Estimates from a network trained on simulations for real and hypothetical materials (not calculations)

[ML-r2SCAN with HSE06 band edges] hexagonal HfBaSi3O9 (space group P-6c2, #188), phosphorus atom occupying a silicon lattice site (PSi), in the growth regime where the defect forms most readily (remark: further charges may be stable): formation energy with Fermi level in mid gap = 0.07 eV
[ML-r2SCAN+rVV10] triclinic Au5BO4(101) surface (space group P1, #1): surface energy = 0.64 J/m2
[ML-DFT (r2SCAN)] orthorhombic Ti7TaH8(130) surface (space group Cmc21, #36): surface energy = 1.77 J/m2
[ML-DFT (r2SCAN)] orthorhombic SnCu3Tl7Na4Te9 (space group C2221, #20): formation energy = -0.47 eV/atom
[ML-r2SCAN with HSE06 band edges] Ni2In3 on diamond(001) (remark: this method failed a lab check): electron barrier = 4.44 eV
[ML-DFT (r2SCAN)] La3Ir (space group Pnma), Ir and La on each other's sites, charge: 0: energy to exchange two nearby atoms = 4.17 eV
[ML-DFT (r2SCAN)] cubic SnMnFe2 (space group Fm-3m, #225): plasma frequency = 3.82 eV
[ML-r2SCAN+rVV10] monoclinic C16H14NPS2 (space group Pc, #7): hole mass = 8.8 m_e
[ML-r2SCAN+rVV10] CsBr (110)/Sr2NBr (10-14) interface (remark: this method failed a lab check): work of separation = 0.33 J/m²
[ML-DFT (r2SCAN)] hexagonal Zr (space group P63/mmc, #194), dilute P impurity: heat of solution from its element = -1.48 eV
[ML-r2SCAN+rVV10] Cu3Au(111) on CaZrO3(001) (orthorhombic perovskite structure) (remark: this method failed a lab check): work of separation = 1.05 J/m²
[ML-r2SCAN+rVV10] Os (0001) on an Y2SiO5 (001) substrate (remark: this method failed a lab check): work of separation = 1.11 J/m²
[ML-DFT (r2SCAN)] amorphous SiO2/HfO2 gate stack with 75% Ra–25% Po oxide dipole layer (remark: a learned potential made the glass; this method failed a lab check; the HfO2 is largely crystalline): threshold shift = -1.387 V
[ML-r2SCAN+U] Nd3Cr3TeO12 (space group Pnma) (remark: without LO-TO splitting): highest zone-center phonon = 781 cm-1
[ML-DFT (PBEsol)] orthorhombic Ti3O4C(010) surface (space group Cmcm, #63): surface energy = 0.90 J/m2
[ML-DFT (r2SCAN)] amorphous SiBSrON (22 at.% Si, 11.4 at.% B, 8.9 at.% Sr, 33.5 at.% O and 24.3 at.% N) (remark: a learned potential made the glass): static dielectric constant = 7.7